# Output of a DFT surrogate for known or invented materials

orthorhombic Fe2PbB2 [Pnma], (100) surface
functional: ML-RPBE
ΔE_H (RPBE): -0.16 eV

hexagonal PrNi4B [P6/mmm], (10-10) surface
functional: ML-RPBE
ΔE_H (RPBE): -0.73 eV

tetragonal Ag2HgSnTe4 [I-4], (102) surface
functional: an ML model of the study of adsorption in HSE06 (starting from r2SCAN's structures)
HSE06 ΔE_ads(H): 0.25 eV

tetragonal SrNiGe [P4/nmm], (111) surface
functional: ML-BEEF-vdW, on RPBE's structures
O adsorption energy (BEEF-vdW): -1.23 eV

orthorhombic Mg2TlGa3Ge2O12 [Amm2], (110) surface
functional: an ML model of the study of adsorption in HSE06 (starting from r2SCAN's structures)
HSE06 adsorption energy of OH: 1.56 eV

orthorhombic RuP3 [Pmmn], (001) surface
functional: an ML model of the study of adsorption in HSE06+D4 (starting from r2SCAN's structures)
O adsorption energy (HSE06+D4): 0.24 eV

BaZr2Ir [Cmcm], (010) surface
functional: ML-RPBE
ΔE_H (RPBE): -0.50 eV

Sr2Sb2S5 [Ima2], (121) surface
functional: an ML model of the study of adsorption in HSE06 (starting from r2SCAN's structures)
HSE06 ΔE_ads(H): 0.25 eV

cubic MnSe [Fm-3m], (110) surface
functional: ML-DFT-r2SCAN
carbon adsorption energy calculated with the r²SCAN functional: 4.36 eV

hexagonal YCuSn [P63mc], (11-20) surface
functional: ML-RPBE
ΔE_S (RPBE): -2.65 eV

RaYCuSe3 [Cmcm], (011) surface
functional: ML-RPBE
ΔE_C (RPBE): 4.57 eV

tetragonal Cu11As [P4/mmm], (113) surface
functional: ML-RPBE
ΔE_O (RPBE): 0.75 eV

orthorhombic La2Ni2Bi [Cmmm], (010) surface
functional: an ML model of the study of adsorption in HSE06+D4 (starting from r2SCAN's structures)
adsorption energy E_ads of OH calculated using HSE06 with the D4 dispersion correction: -1.40 eV

M'-type ErTaO4, (100) surface
functional: ML-RPBE
ΔE_H (RPBE): 1.54 eV

Y-211 (BaY2CuO5), (101) surface
functional: ML-DFT-r2SCAN
E_ads of N2 (r2SCAN): 1.39 eV

monoclinic ScYO3 [C2/m], (001) surface
functional: an ML model of the study of adsorption in HSE06 (starting from r2SCAN's structures)
HSE06 ΔE_ads(O): 2.37 eV